Surrogate-model predictions

crystal  space group  case  theory  remark  result
4H-SiC  P63mc  Te on C's site next to interstitial Ni  ML-predicted DFT-HSE06  shallow levels aren't counted  (2+/+) defect level above the top of the valence band 1.89 eV
corundum Al2O3  R-3c  Co_i migration, 2+ charge state  ML-predicted DFT-r2SCAN  -  migration barrier 3.18 eV
monoclinic HfO2  P21/c  S on O's site next to Y on Hf's site  surrogate DFT-HSE06  -  E_b (S_O^{8+} + Y_Hf^{-} -> (S_O–Y_Hf)^{7+}, positive if bound) 1.9 eV
rutile GeO2  P42/mnm  v_Ge-Be_Ge complex  ML-estimated DFT-HSE06  -  E_b (Be_Ge^{2-} + v_Ge^{4-} -> (Be_Ge–v_Ge)^{6-}, positive if bound) -2.17 eV
monoclinic ZrO2  P21/c  Be_i-La_Zr complex  ML-DFT-HSE06  -  E_b (neutral pair from neutral constituents, positive if bound) 3.62 eV
HfZrO4  Pc  Ti_Hf-Be_Hf complex, ordered alloy structure  ML-predicted DFT-HSE06  -  E_b (Fermi level at the conduction band minimum, positive if bound) -0.35 eV
zinc-blende SiGe  -  H_i-Ga_Ge complex, ordered alloy structure  surrogate DFT-HSE06  -  E_b (Ga_Ge^{-} + H_i^{-} -> (Ga_Ge–H_i)^{2-}, positive if bound) -0.33 eV
Si-I  -  Fe_i-Te_Si complex  ML-estimated DFT-HSE06  -  E_b (neutral pair from neutral constituents, positive if bound) 0.43 eV